Formula  Space group  System  Functional  Remark  Result
NaAlS2  I-42d  Mg on Al's site  an ML model of the study of a defect (r2SCAN+rVV10, against HSE06's band edges)  further charges may be stable  defect formation enthalpy at mid-gap E_F under the growth conditions most favourable to the defect 0.20 eV
crystalline Ta₃Zr on an a-ZrO₂ substrate, with 7 interfacial O atoms per nm²  -  -  ML-r²SCAN  a learned potential made the glass  unrelaxed work of adhesion 2.76 J/m²
Ca₂Hf₇O₁₆  R-3  -  ML-DD-RSH-CAM with spin-orbit coupling  -  estimated band-gap energy 7.28 eV
dicesium telluride (Cs₂Te)  P6₃/mmc  -  ML-HSE06  -  high-frequency dielectric constant 4.25